Predictions of a model fitted to DFT.

At the ML-DFT (r2SCAN) level, NaAg(CN)2 [No. 15] (remark: without LO-TO splitting) shows a maximum zone-center phonon frequency (no LO-TO splitting) of 2302 cm-1. At the ML-DFT (r2SCAN) level, orthorhombic BaNb2O6 [No. 20] (remark: without LO-TO splitting) shows a maximum zone-center phonon frequency (no LO-TO splitting) of 894 cm-1. At the ML-r2SCAN+rVV10 level, Si(TeO3)2 [No. 147] (remark: without LO-TO splitting) shows a maximum zone-center phonon frequency (no LO-TO splitting) of 879 cm-1. At the ML-r2SCAN+U level, MgNiRu2O6 [R3c] (remark: without LO-TO splitting) shows a maximum zone-center phonon frequency (no LO-TO splitting) of 674 cm-1. According to ML-DFT (r2SCAN), ZnUB2O7 [I4/mmm] (remark: without LO-TO splitting) has a maximum zone-center phonon frequency (no LO-TO splitting) of 1362 cm-1. At the ML-DFT (r2SCAN) level, C22H20N6O10Zn [No. 2] (remark: without LO-TO splitting) shows a maximum zone-center phonon frequency (no LO-TO splitting) of 3530 cm-1. According to ML-r2SCAN+U, KCoO2 [No. 194] (remark: without LO-TO splitting) has a maximum zone-center phonon frequency (no LO-TO splitting) of 630 cm-1. According to ML-r2SCAN+rVV10, BaPPd [R-3m] (remark: without LO-TO splitting) has a maximum zone-center phonon frequency (no LO-TO splitting) of 296 cm-1. At the ML-DFT (r2SCAN) level, Ba2TiO4 [No. 130] (remark: without LO-TO splitting) shows a maximum zone-center phonon frequency (no LO-TO splitting) of 781 cm-1. At the ML-hybrid DFT (HSE06) level, Gd7ScW12O48 [No. 146] (remark: without LO-TO splitting) shows a maximum zone-center phonon frequency (no LO-TO splitting) of 1045 cm-1. At the ML-DFT (r2SCAN) level, SrTeO4 [No. 166] (remark: without LO-TO splitting) shows a maximum zone-center phonon frequency (no LO-TO splitting) of 776 cm-1. At the ML-r2SCAN+U+rVV10 level, Cs3FeI5 [No. 140] (remark: without LO-TO splitting) shows a maximum zone-center phonon frequency (no LO-TO splitting) of 204 cm-1. According to ML-r2SCAN+U, GaSSe3 [R-3] (remark: without LO-TO splitting) has a maximum zone-center phonon frequency (no LO-TO splitting) of 399 cm-1. According to ML-r2SCAN+rVV10, NiBr2(NH3)2(CN)4 [No. 15] (remark: without LO-TO splitting) has a maximum zone-center phonon frequency (no LO-TO splitting) of 3608 cm-1. At the ML-DFT (r2SCAN) level, BeZnMn4S8 [No. 119] (remark: without LO-TO splitting) shows a maximum zone-center phonon frequency (no LO-TO splitting) of 490 cm-1. At the ML-DFT (r2SCAN) level, La2FeSn4 [No. 38] (remark: without LO-TO splitting) shows a maximum zone-center phonon frequency (no LO-TO splitting) of 205 cm-1. According to ML-r2SCAN+U, MnPdSO6 [No. 163] (remark: without LO-TO splitting) has a maximum zone-center phonon frequency (no LO-TO splitting) of 837 cm-1. According to ML-r2SCAN+U, Tl3As2F9 [No. 194] (remark: without LO-TO splitting) has a maximum zone-center phonon frequency (no LO-TO splitting) of 599 cm-1. According to ML-DFT (r2SCAN), Rb2CaCdF6 [No. 125] (remark: without LO-TO splitting) has a maximum zone-center phonon frequency (no LO-TO splitting) of 490 cm-1. At the ML-r2SCANh level, Mg2GeTiN4 [No. 31] (remark: without LO-TO splitting) shows a maximum zone-center phonon frequency (no LO-TO splitting) of 804 cm-1. According to ML-DFT (r2SCAN), Sr4Mg6F19 [No. 197] (remark: without LO-TO splitting) has a maximum zone-center phonon frequency (no LO-TO splitting) of 505 cm-1. According to ML-r2SCAN+U, PbNi(BO3)2 [No. 119] (remark: without LO-TO splitting) has a maximum zone-center phonon frequency (no LO-TO splitting) of 1169 cm-1. According to ML-r2SCAN+rVV10, CuSc5Se8 [C2] (remark: without LO-TO splitting) has a maximum zone-center phonon frequency (no LO-TO splitting) of 292 cm-1. According to ML-DFT (r2SCAN), CaBe(PO4)(OH) [No. 14] (remark: without LO-TO splitting) has a maximum zone-center phonon frequency (no LO-TO splitting) of 3670 cm-1. According to ML-r2SCAN+U, RbNaMo2O4 [No. 166] (remark: without LO-TO splitting) has a maximum zone-center phonon frequency (no LO-TO splitting) of 589 cm-1. At the ML-DFT (r2SCAN) level, BaScMnGaS6 [Pna21] (remark: without LO-TO splitting) shows a maximum zone-center phonon frequency (no LO-TO splitting) of 403 cm-1. At the ML-r2SCAN+U level, Na2NiPdF8 [No. 65] (remark: without LO-TO splitting) shows a maximum zone-center phonon frequency (no LO-TO splitting) of 590 cm-1. According to ML-r2SCAN+rVV10, Ga5Pb5Cl14F21 [No. 8] (remark: without LO-TO splitting) has a maximum zone-center phonon frequency (no LO-TO splitting) of 619 cm-1. According to ML-DFT (r2SCAN), BaSr2BeSi2Te4Se4 [P-1] (remark: without LO-TO splitting) has a maximum zone-center phonon frequency (no LO-TO splitting) of 519 cm-1. According to ML-DFT (r2SCAN), LiCdBO3 [No. 2] (remark: without LO-TO splitting) has a maximum zone-center phonon frequency (no LO-TO splitting) of 1279 cm-1. At the ML-DFT (r2SCAN) level, BaCaSiO4 [No. 11] (remark: without LO-TO splitting) shows a maximum zone-center phonon frequency (no LO-TO splitting) of 947 cm-1. According to ML-DFT (r2SCAN), SrCaH4O4 [No. 2] (remark: without LO-TO splitting) has a maximum zone-center phonon frequency (no LO-TO splitting) of 3775 cm-1.